Estimated by a model fitted to DFT

ML-predicted r2SCAN+rVV10 run on P2/c ScNbO4(110) on R-3c TeO3(01-12) finished: W_sep = 1.6 J m-2
ML-predicted r2SCAN+rVV10 run on rhombohedral Ni3C (10-14) grown on cubic SnTe (100) (remark: this method failed a lab check: work of separation) finished: W_sep = 2.5 J m-2
ML-predicted r2SCAN+rVV10 run on Cmcm ZrSi2(001) on I4/m CsAgO(110) (remark: this method failed a lab check: work of separation) finished: W_sep = 1.1 J m-2
ML-predicted r2SCAN+rVV10 run on R-3 MgPdF6(01-12) on R-3c LaAlO3(0001) finished: W_sep = 1 J m-2
ML-predicted r2SCAN+rVV10 run on tetragonal SrWO4 (001) grown on tetragonal BaTe3 (001) finished: W_sep = 0.3 J m-2
ML-predicted r2SCAN+rVV10 run on Fm-3m TiN(100) on P6/mmm NdGa2(10-12) finished: W_sep = 1.6 J m-2
ML-predicted r2SCAN+rVV10 run on Ce (111) on a ZnTiO3 (0001) (ilmenite type) substrate (remark: this method failed a lab check: a work of adhesion's change between two substrates) finished: W_sep = 2.1 J m-2
ML-predicted r2SCAN+rVV10 run on A15 Nb3Au (111) grown on β-PbF2 (111) (remark: this method failed a lab check: work of separation) finished: W_sep = 1.8 J m-2
ML-predicted r2SCAN+rVV10 run on monoclinic MoO2 (010) grown on β-Ta2N (11-2-1) finished: W_sep = 3.1 J m-2
ML-predicted r2SCAN+rVV10 run on tetragonal Y2BiO2 (001) grown on orthorhombic Bi2TeO5 (100) (remark: this method failed a lab check: work of separation) finished: W_sep = 2.6 J m-2
ML-predicted r2SCAN+rVV10 run on P4/mmm MnGa(001) on Fm-3m TaN(100) finished: W_sep = 3 J m-2
ML-predicted r2SCAN+rVV10 run on hexagonal MoN (11-20) grown on hexagonal BaAg5 (11-21) finished: W_sep = 2.2 J m-2
ML-predicted r2SCAN+rVV10 run on orthorhombic Ni2Ge (101) grown on orthorhombic InS (010) (remark: this method failed a lab check: work of separation) finished: W_sep = 1.8 J m-2
ML-predicted r2SCAN+rVV10 run on orthorhombic CaTiO3 (100) grown on orthorhombic InOF (101) finished: W_sep = 1.4 J m-2
ML-predicted r2SCAN+rVV10 run on cubic CaS (100) grown on cubic Li2Se (110) finished: W_sep = 0.8 J m-2
ML-predicted r2SCAN+rVV10 run on P4/mbm V3B2(201) on Pm-3m SrZrO3(100) (remark: this method failed a lab check: work of separation) finished: W_sep = 2.1 J m-2